At the ML-r2SCAN+rVV10 level, glassy Zn₀.₅₃In₀.₂₉Si₀.₁₁Sn₀.₀₇Ox (remark: a learned potential made the glass) shows a mean bond length of 2.02 Å.
According to ML-r2SCAN, melt-quenched amorphous Zr–Al–Mo (36 at.% Zr, 33 at.% Al and 31 at.% Mo) (remark: a learned potential made the glass) has a mean bond length of 2.99 Å.
According to ML-r2SCAN+rVV10, glassy Ba–In–Si–Te (32 at.% Ba, 11 at.% In, 17 at.% Si and 40 at.% Te) (remark: a learned potential made the glass) has a mean bond length of 2.94 Å.
At the ML-r2SCAN+rVV10 level, glassy Al₀.₄Si₀.₃₆La₀.₂₄Ox (remark: a learned potential made the glass) shows a mean bond length of 2.01 Å.